Values estimated by a neural network for known or invented materials (not first-principles results):

ML-DFT (r2SCAN) predicts that a-SiO₂/TlO_x/a-HfO₂ (remark: a learned potential made the glass; this method failed a lab check; the HfO2 is largely crystalline) has a threshold shift of -1.157 V.
ML-DFT (r2SCAN) predicts that a (331) slab of Zr₃CePt₂N (space group Fd3̄m, cubic) has a surface energy of 1.85 J/m2.
ML-r²SCAN+rVV10 predicts that Au₂YSe₄Cl (space group C2/m, monoclinic) has a mean lattice thermal conductivity with one isotope of each element at 300 K by the Boltzmann equation in r2SCAN of 2.98 W/(m K).
an ML model of a dielectric-dependent hybrid+SOC predicts that the BiGaO₃–KSbO₃ heterointerface, strained to Ba₀.₅Ca₀.₅GeO₃ (001) (remark: this method failed a lab check) has an electron barrier from the first layer into the second of -2.81 eV.